Estimated by a model fitted to DFT

InGaZnO4 (P2/m), vacant O site and In at a site normally held by Zn side by side, an ordered alloy by ML-predicted HSE06 => binding energy (positive if they attract) (Fermi level at the conduction band's bottom) 0.24 eV
wurtzite AlN (P63mc), first-neighbour pair formed by substitutional As on the N site and one Mn atom in an interstitial position by estimated HSE06 (remark: shallow levels aren't counted) => E(+4/+3) − E_VBM 0.1 eV
α-quartz SiO2, V_O defect and an interstitial Cu atom side by side by ML-HSE06 (remark: shallow levels aren't counted) => transition level above valence band (+3/+1) 1.3 eV
GeO2 (P3121), interstitial Mn atom carrying total charge +4, α-quartz by estimated r2SCAN => rate-limiting migration barrier 0.87 eV
wurtzite ZnO, interstitial Cr next to interstitial Li by ML-estimated HSE06 => binding energy for Cr_i(0) + Li_i(+1) → Cr_i–Li_i(+1) 0.27 eV
cuprite Cu2O, As_O-V_O complex by surrogate HSE06 => association energy for As_O(0) + v_O(0) → As_O–v_O(0) 0.42 eV
bixbyite In2O3 (Ia-3), In_i interstitial beside substitutional Nb on the In sublattice by ML-predicted HSE06 (remark: shallow levels aren't counted) => charge transition level (+3/+2) below the conduction band minimum 0.45 eV
rutile SnO2, Be_Sn–V_Sn pair carrying total charge -6 by ML-predicted r2SCAN => migration barrier 1.92 eV
ZrO2 (P21/c), Ti_i carrying total charge +3, monoclinic by ML-estimated r2SCAN => diffusion barrier 2.4 eV
Ge, interstitial Br carrying total charge -1, diamond-cubic by estimated r2SCAN => migration barrier 1.09 eV
ferroelectric orthorhombic HfO2, first-neighbour pair formed by Nb substituting for Hf and Sc on the Hf sublattice by ML-predicted HSE06 => pair binding energy at total charge -1 0.07 eV
cubic Sc2O3 (Ia-3), Be_Sc substitution paired with a Ti_Sc substitution by ML-predicted HSE06 => binding energy (positive if they attract) (Be_Sc(-1) + Ti_Sc(0) → Be_Sc–Ti_Sc(-1)) 0.21 eV
wurtzite BeO, Hf_Be-Sc_Be complex by surrogate HSE06 (remark: shallow levels aren't counted) => transition level above valence band (+3/+2) 5.49 eV
4H-SiC, nearest-neighbor pair of Sc replacing a Si atom and Mn replacing a Si atom by ML-predicted HSE06 => charge-conserving binding energy for Mn_Si(0) + Sc_Si(-1) → Mn_Si–Sc_Si(-1) 0.16 eV
anatase TiO2, Al_Ti substitution paired with Hf at a Ti site by ML-predicted HSE06 => complex binding energy for total charge +1 0.12 eV
HfZrO4 (Pc), Y_Hf substitution beside sodium at a zirconium site, an ordered alloy by ML-estimated HSE06 => binding energy in the neutral charge state 0.83 eV
C (Fd-3m), vacancy-mediated antimony diffusion, diamond-cubic, on C's site, paired with a vacancy of C, charge -2 by ML-predicted r2SCAN => migration barrier 9.32 eV
alpha-Al2O3 (R-3c), first-neighbour pair formed by the S_O substitutional defect and a vacancy left by a missing Al atom by ML-estimated HSE06 (remark: shallow levels aren't counted) => transition level above valence band (+5/+4) 0.08 eV
zinc-blende GaP, Hf substituting Ga and migrating via a Ga vacancy with charge -2 by ML-predicted r2SCAN => activation energy for migration 2.11 eV
diamond cubic Si, Pd_Si-Pt_Si complex by ML-estimated HSE06 => binding energy (positive if they attract) (Fermi level at mid-gap) 1.22 eV
zinc-blende ZnSe, La(i) with charge +3 by surrogate r2SCAN => activation energy for migration 1.25 eV
wurtzite GaN (P63mc), V_N-Ni_i complex by ML-estimated HSE06 (remark: shallow levels aren't counted) => energy of the 0/-1 transition above the valence band top 3.03 eV
CuAu-I ordered InGaAs2, single La atom replacing Ga and interstitial H on neighbouring sites, an ordered alloy by estimated HSE06 => binding energy for all-neutral constituents 0.27 eV
zircon-type ZrSiO4, Br-on-O substitution as a nearest neighbour of Ta at a site normally held by Si by ML-estimated HSE06 => binding energy of the pair in charge state +2 -0.13 eV
β-gallium oxide, defect pair of interstitial vanadium and a tin substitutional on gallium by ML-estimated HSE06 => association energy for (Sn_Ga-vanadium_i)²⁺ formed from Sn_Ga⁺ + vanadium_i⁺ (positive means attraction) -0.39 eV
rock-salt MgO, F on O's site next to Se on O's site by ML-estimated HSE06 => binding energy of the neutral pair 0.18 eV
zinc-blende GaAs, nearest-neighbor pair of an O interstitial and W in place of one Ga atom by ML-HSE06 => binding energy of the pair in charge state +3 0.1 eV
rock-salt ZrN, Pd_Zr–V_Zr complex by ML-r2SCAN => migration energy 3.19 eV
TaN (P-6m2), W on the N site paired with a N vacancy, WC-type by surrogate r2SCAN => activation energy for migration 4.64 eV
bulk 2H-MoS2, F_S-Na_i complex by ML-estimated HSE06 (remark: shallow levels aren't counted) => energy of the +2/+1 transition above the valence band top 0.12 eV
zinc-blende ZnTe, C_Te-K_Zn pair by ML-predicted HSE06 => binding energy with pair and constituents neutral 1.19 eV
zinc-blende ZnS, In_Zn-Zn_S complex by ML-predicted HSE06 (remark: shallow levels aren't counted) => 0/-1 level relative to the VBM 2.62 eV